Surrogate-model predictions

Calculations on the Se_O-Mg_Hf associate in monoclinic HfO2 with estimated hybrid DFT (HSE06) yield an Eb (positive = bound) for Mg_Hf (q = -2) + Se_O (q = 0) -> (Mg_Hf–Se_O) (q = -2) of 0.82 eV.

Calculations on the H_i-S_O associate in monoclinic ZrO2 (P2_1/c, No. 14) with ML-predicted hybrid DFT (HSE06) yield an Eb (positive = bound) for neutral defects of 0.34 eV.

Calculations on the Se_N-Li_Ga associate in wurtzite GaN (P6_3mc, No. 186) with ML-hybrid DFT (HSE06) yield an Eb (positive = bound) for Li_Ga (q = -1) + Se_N (q = +1) -> (Li_Ga–Se_N) (q = 0) of 1.43 eV.

With surrogate hybrid DFT (HSE06), we obtain for the O_i-Cl_C associate in zinc-blende SiC an Eb (positive = bound) for Fermi level at the conduction band minimum of 0.43 eV.